About these data: all values are estimated by a machine-learned model of the named method and are neither calculated nor measured. Some random noise has been added.

For a system consisting of the complex formed when a single Zr interstitial joins the Se3V complex in diamond-cubic Ge (Fd-3m), the ML-predicted HSE trapping energy (energy released when the neutral cluster binds one more neutral interstitial) is 2.4 eV.
If ML-predicted HSE is used for Nb on Ge's site next to interstitial Fe in diamond-cubic Ge (Fd-3m), the resulting binding energy (positive if they attract) (between neutral defects) is 1.4 eV.
At the ML-predicted HSE level, the binding energy Eb for neutral pair from neutral constituents (positive if bound) for Be on Ge's site next to Re on Ge's site in zinc-blende SiGe (F-43m, an ordered alloy) is about 0.41 eV.
Question: For a boron–tin defect pair (B_{Ge}–Sn_{Si}) in zinc-blende Si₀.₅Ge₀.₅ (an ordered alloy), what is the Eb (isolated defects minus complex) for neutral pair from neutral constituents in ML-predicted HSE? Answer: 0.5 eV.
Method: ML-predicted HSE; property: pairing energy (positive means attraction) for neutral defects; structure: the Bi_Si-Cᵢ complex in zinc-blende Si₀.₅Ge₀.₅ (an ordered alloy); value: 0.64 eV.
The ML-predicted HSE association energy (energy cost of separating the pair) for neutral pair from neutral constituents for La on Ge's site next to interstitial S in diamond-cubic Ge (Fd-3m) is 1.5 eV.
The table lists the ML-predicted HSE binding energy (positive if they attract) (between neutral defects) for the Ba_Ge–H_i complex in Ge as 1.9 eV.
[ML-predicted HSE] The binding energy Eb for neutral defects (positive if bound) for interstitial N neighboring interstitial Cr in α-Ge is about 2.7 eV.
Evaluating the trap binding energy (last interstitial only, all species neutral, positive if trapped) for the defect in Si made by adding an extra W atom between lattice sites to a vacancy with four B on neighbouring lattice sites with ML-predicted HSE gives 3.7 eV.
Property: complex binding energy for neutral pair from neutral constituents (energy released on pairing); system: the Mg-W pair (Mg_{Ge}–W_{i}) in α-Ge; ML-predicted HSE value: 1.9 eV.
Checked the ML-predicted HSE binding energy (positive if they attract) (between neutral defects) for the (Hfᵢ + Zrᵢ) complex in Si and got 1.68 eV.
[ML-predicted HSE] The overall binding energy for a cluster of three Sn and one Al substituted next to a vacancy in diamond cubic silicon (remark: all defects neutral) is 3.2 eV.
At the ML-predicted HSE level, the pair binding energy for neutral pair from neutral constituents (energy released on pairing) for Re_{Ge}-Se_{Ge} in zincblende Si0.5Ge0.5 (ordered alloy structure) is about 1.7 eV.
